Surrogate-model predictions for real and hypothetical materials (not calculations)

ML-DFT-r2SCAN run on CuPdAg2F11 (C2/m) finished: spin polarisation of current = -23 %